formula; space group; system; method; remark; result
La6SiP2S3; P1; -; ML-r2SCAN+rVV10; -; bulk modulus 76 GPa
(13-1)-oriented Cu2MnS3 surface; Cc; -; ML-DFT-r2SCAN; -; surface energy 0.54 J/m2
Ba3IrO5; Pnnm; Ir monovacancy (V_Ir); ML-DFT-HSE06; further charges may be stable; transition level above valence band (0/-1) 0.72 eV
Ti6BC3; Amm2; -; ML-DFT-r2SCAN; -; bulk modulus 191 GPa
(3-10)-oriented AcSi7P10 surface; P1; -; ML-RPBE; -; adsorption energy of COOH by RPBE -0.94 eV
USnB3PtRh3; I-4m2; -; ML-DFT-r2SCAN; -; plasma frequency 2.44 eV
melt-quenched amorphous C-H (24 at.% H, balance C, 1.895 g/cc); -; -; ML-r2SCAN+rVV10; a learned potential made the glass; formation energy 0.32 eV/atom
TaSi2 on 6H-SiC(0001); -; -; ML-DFT-r2SCAN; -; interface energy 2.59 J/m²